Estimates for ideal, clean interfaces

Pm-3m SrZrO3(110) covered by Imma NiFe2O4(100) [spinel (110)]; ML-estimated r2SCAN+rVV10; work of separation W_sep 3.13 J m-2
F-43m AlAs(110) covered by Fm-3m Li2Te(110); ML-estimated r2SCAN+rVV10; work of separation W_sep 0.38 J m-2
Fd-3m YIr2(111) on R-3 CaSnO3(0001); ML-estimated r2SCAN+rVV10 (remark: this method failed a lab check: work of separation); work of separation W_sep 2.2 J m-2
Pmc2_1 ScAlN2(010) [wurtzite (10-10)] covered by P-4m2 AlInAs2(112) [zincblende (110)]; ML-estimated r2SCAN+rVV10; work of separation W_sep 1.56 J m-2
Pm-3m MgAu(110) covered by P6/mmm ThIr5(0001); ML-estimated r2SCAN+rVV10; work of separation W_sep 3.54 J m-2
TiAl(101) in contact with CeO2(111) (fluorite type); ML-estimated r2SCAN+rVV10 (remark: this method failed a lab check: a work of adhesion's change between two substrates); work of separation W_sep 2.75 J m-2
P6/mmm ZrB2(10-11) covered by P2_13 CoSi(110); ML-estimated r2SCAN+rVV10; work of separation W_sep 3.13 J m-2
F-43m ZrCoBi(110) covered by Fd-3m TiW(100) [bcc (100)]; ML-estimated r2SCAN+rVV10 (remark: this method failed a lab check: work of separation); work of separation W_sep 3 J m-2
I4/mmm Na2HgO2(001) covered by P-3m1 Ta2C(0001); ML-estimated r2SCAN+rVV10 (remark: this method failed a lab check: work of separation); work of separation W_sep 0.4 J m-2
Pm-3m YMg(110) covered by R-3m Bi(01-15); ML-estimated r2SCAN+rVV10; work of separation W_sep 1.54 J m-2
F-43m CdSe(100) covered by Pm-3m BaZrO3(100); ML-estimated r2SCAN+rVV10; work of separation W_sep 1.01 J m-2
P2_12_12 Pd7Se4(110) covered by Pnma Ru2Si(001); ML-estimated r2SCAN+rVV10; work of separation W_sep 3.04 J m-2
Fm-3m Co2MnGe(100) covered by Fm-3m Au(100); ML-estimated r2SCAN+rVV10; work of separation W_sep 3.69 J m-2
Fm-3m Ir(111) on Pnma SrV2O6(100); ML-estimated r2SCAN+rVV10 (remark: this method failed a lab check: work of separation); work of separation W_sep 0.74 J m-2
Fd-3m LaRh2(111) covered by C2/m Pt3Si(110); ML-estimated r2SCAN+rVV10; work of separation W_sep 3.48 J m-2
P42/ncm AuBr(001) on Fm-3m NaF(100); ML-estimated r2SCAN+rVV10; work of separation W_sep 0.17 J m-2